Within ML-GW (G₀W₀@r2SCAN), CuLa3N2Se2 [P-4m2] is found to have a predicted E_gap of 1.4 eV. Within ML-HSE06+D3, RbGe2N3 [Cmc2_1] is found to have a predicted E_gap of 3.4 eV. Within ML-HSE06 hybrid DFT, Bi2MgO4 [C2/m] is found to have a predicted E_gap of 3.2 eV. Sb2P3N7 [C2/c] was studied in ML-DD-r2SCANH with spin-orbit coupling, where its predicted E_gap equals 3.4 eV.